These calculated values have been blurred a little, so none is exact

| compound | system | theory | remark | result |
|---|---|---|---|---|
| monoclinic HfO2 | Al on Hf's site next to Al on Hf's site | approximate HSE06 | the host may rearrange around Al_Hf–Al_Hf(+2); a lower state of Al_Hf–Al_Hf(+2) may be missing | +2/0 thermodynamic level (from VBM) 0.72 eV |
| α-quartz SiO2 | Mg at a site normally held by Si paired with the B_Si substitutional defect at nearest-neighbour distance | approximate HSE06 | B_Si–Mg_Si(-3) may not be converged | thermodynamic charge transition level (-2/-3) from the valence band 5.18 eV |
| 4H-SiC | Ti atom at an interstitial site in charge state +2, unpaired electrons: 2 | approximate HSE06 | - | migration barrier (within the (0 0 1) plane) 2.91 eV |
| LiTaO3 | Ag atom at an interstitial site carrying total charge +2, rhombohedral, unpaired electrons: 1 | approximate r2SCAN | - | hopping barrier for long-range diffusion (within the (0 0 1) plane) 1.79 eV |